Machine-learning estimates, not calculations

Within estimated HSE06, a complex of In in place of one Zn atom and a vacancy on the Ga site in InGaZnO4 [P2/m] (an ordered alloy) (remark: shallow levels aren't counted) is found to have a charge transition level (+2/+1) below the conduction band minimum of 2.86 eV. The Mg_Al-Si_O complex in α-Al2O3 was studied in ML-predicted HSE06, where its binding energy with the Fermi level at the valence band's top equals 2.29 eV. A complex of Hf on the O sublattice and Y on the Hf sublattice at nearest-neighbour separation in HfZrO4 [Pc] (an ordered alloy) was studied in estimated HSE06 (remark: shallow levels aren't counted), where its -2/-3 charge-state transition energy above the VBM equals 5.18 eV. Ag at a site normally held by Zn in the first coordination shell of Br substituting for S in zinc-blende ZnS [F-43m] was studied in ML-predicted HSE06, where its binding energy (positive if they attract) (between neutral defects) equals 3.52 eV. Within ML-predicted HSE06, Cl occupying one Ge site next to the Zn-on-Ge substitution in alpha-Ge is found to have a binding energy of the complex formed via Cl_Ge(+3) + Zn_Ge(-2) → Cl_Ge–Zn_Ge(+1) of 2.33 eV. Within ML-estimated HSE06, Sc at an In site beside an Ag atom occupying an In site in CuAu-I ordered InGaAs2 [P-4m2] (an ordered alloy) (remark: shallow levels aren't counted) is found to have a charge transition level (-1/-2) below the conduction band minimum of 0.21 eV. Within ML-estimated HSE06, Cu substituting for Hf next to the O vacancy in monoclinic HfO2 is found to have a binding energy of the pair in charge state -1 of 2.92 eV. Migration of the vanadium interstitial in rhombohedral lithium tantalate (net charge +5) was studied in ML-estimated DFT (r2SCAN), where its migration barrier equals 2.11 eV.